Estimates from a network trained on simulations for possibly hypothetical materials (not first-principles results)

[ML-r²SCAN] ZnBeAlPN4 [Fmmm, #69]: largest ωLO among the polar modes = 1101 1/cm
[ML-r²SCAN] BaTiRuO6 [P312, #149]: largest ωLO among the polar modes = 708 1/cm
[ML-r²SCAN] CsDy(CO3)2 [C2/c, #15]: largest ωLO among the polar modes = 1625 1/cm
[ML-PBEsol+U] Sr9Mg4Rh4Pb3O24 [R-3c, #167]: largest ωLO among the polar modes = 688 1/cm
[ML-r²SCAN and r²SCAN+rVV10] Rb2AgBi [Cmcm, #63]: largest ωLO among the polar modes = 165 1/cm
[ML-r²SCAN+U and HSE06] AcYV2Ge2O10 [Pbam, #55]: largest ωLO among the polar modes = 846 1/cm
[ML-r²SCAN and r²SCAN+rVV10] Y(OH)2Br [P21/m, #11]: largest ωLO among the polar modes = 3768 1/cm
[ML-r²SCAN] SrCaV2O7 [Pnma]: largest ωLO among the polar modes = 1013 1/cm
[ML-r²SCAN+rVV10 and r²SCAN] KP (potassium monophosphide) [P212121, #19]: largest ωLO among the polar modes = 362 1/cm
[ML-r²SCAN+rVV10 and r²SCAN] AgZn2GaSe4 [P1]: largest ωLO among the polar modes = 266 1/cm
[ML-r²SCAN] Na2PdP2Se7 [Imma, #74]: largest ωLO among the polar modes = 488 1/cm
[ML-r²SCAN+rVV10 and r²SCAN] RbYTe2 [R-3m, #166]: largest ωLO among the polar modes = 189 1/cm
[ML-r²SCAN+rVV10 and r²SCAN] Sr3CaS4 [Cmmm, #65]: largest ωLO among the polar modes = 309 1/cm
[ML-r²SCAN] fergusonite neodymium niobate: largest ωLO among the polar modes = 833 1/cm
[ML-r²SCAN+rVV10 and r²SCAN] Cs2MoS4 [Pnma]: largest ωLO among the polar modes = 502 1/cm
[ML-r²SCAN and HSE06] Hf2Ti2CuNiO10 [P-1, #2]: largest ωLO among the polar modes = 835 1/cm